Surrogate-model predictions

At the estimated HSE06 level, the P-on-O substitution immediately neighbouring the Hf monovacancy in monoclinic HfO2 shows a reaction energy gain for P_O(+3) + v_Hf(-4) → P_O–v_Hf(-1) of 5.5 eV.

At the ML-estimated HSE06 level, the Li_Ge-Sb_Ge pair in zinc-blende SiGe (an ordered alloy) shows an energy lowering upon pairing, Li_Ge(-1) + Sb_Ge(+1) → Li_Ge–Sb_Ge(0) of 0.6 eV.

At the ML-HSE06 level, Al on Ge's site next to Sn on Ge's site in quartz-type GeO2 shows a neutral-state association energy of 0.12 eV.

At the ML-estimated HSE06 level, the Hf_Mg-Li_Mg pair in rock-salt MgO shows an energy lowering upon pairing, Hf_Mg(0) + Li_Mg(-1) → Hf_Mg–Li_Mg(-1) of 0.22 eV.